Estimates for ideal, clean interfaces

La(111) on CaCO3(10−14) (calcite structure); surrogate r2SCAN+rVV10 (remark: this method failed a lab check: a work of adhesion's change between two substrates); ideal work of separation (W$_{sep}$): 0.84 J m⁻²
Co (0001) in contact with ReB$_2$ (10$\bar{1}$0); surrogate r2SCAN+rVV10 (remark: this method has passed no lab check, and failed one on pairs that react); ideal work of separation (W$_{sep}$): 4.6 J m⁻²
tetragonal YSi$_2$ (001) on monoclinic Ni$_3$Sn$_4$ (001); surrogate r2SCAN+rVV10; separation work: 2.27 J m⁻²
cubic NaCl (100) on cubic LiBr (100); surrogate r2SCAN+rVV10; separation work: 0.45 J m⁻²
hexagonal Tm (10$\bar{1}$1) on tetragonal Mo$_3$B$_2$ (201); surrogate r2SCAN+rVV10; separation work: 3.8 J m⁻²
tetragonal NbPd$_3$ (101) on orthorhombic ScSi (111); surrogate r2SCAN+rVV10; separation work: 3.21 J m⁻²
cubic NdHg (100) on cubic LaZn (111); surrogate r2SCAN+rVV10; separation work: 2.12 J m⁻²
P-3m1 Mg3Sb2(0001) on I4/mmm Ca4As2O(101); surrogate r2SCAN+rVV10; separation work: 1.28 J m⁻²